Machine-learning estimates, not calculations

Compound  Symmetry  Case  Theory  Remark  Result
CaF2  Fm-3m  N on F's site next to Na on Ca's site  ML-predicted DFT-HSE06  shallow levels aren't counted  transition level ε(2−/3−) measured from the VBM 5.94 eV
hafnon (HfO4Si)  -  N–Cu defect pair (N_{i}–Cu_{Si})  estimated DFT-HSE06  shallow levels aren't counted  transition level ε(4−/5−) measured from the VBM 5.76 eV
β-Ga2O3  C2/m  W–Mo defect pair (W_{Ga}–Mo_{Ga})  ML-DFT-HSE06  shallow levels aren't counted  transition level ε(2+/+) measured from the VBM 2.74 eV
m-HfO2  -  Ta–Ni defect pair (Ta_{Hf}–Ni_{Hf})  estimated DFT-HSE06  shallow levels aren't counted  transition level ε(3−/4−) measured from the VBM 5.53 eV
theta-Al2O3  C2/m  Al on O's site next to interstitial O  ML-predicted DFT-HSE06  shallow levels aren't counted  transition level ε(4+/3+) measured from the VBM 1.23 eV
β-N4Si3  P63/m  Fe–C defect pair (Fe_{Si}–C_{N})  ML-estimated DFT-HSE06  shallow levels aren't counted  transition level ε(0/−) measured from the VBM 1.81 eV
m-O2Zr  -  Se–Al defect pair (Se_{O}–Al_{Zr})  ML-predicted DFT-HSE06  shallow levels aren't counted  transition level ε(3+/+) measured from the VBM 1.36 eV
diamond cubic Si  Fd-3m  Ag on Si's site next to Sb on Si's site  ML-predicted DFT-HSE06  shallow levels aren't counted  transition level ε(0/−) measured from the VBM 0.79 eV